* monoclinic Mn2VSn5O13 in C2/m, #12: ML-r2SCAN+U bulk elastic modulus 164 GPa
* amorphous Ag27Te65Se8: ML-r2SCAN+rVV10 (remark: a learned potential made the glass) Young's modulus E 30.7 GPa
* triclinic WAs2O7 in P1, #1: ML-HSE ε∞ 3.57
* La5Ge2As in Pbam, (100) surface: ML-r2SCAN+rVV10 surface energy γ 0.98 J/m2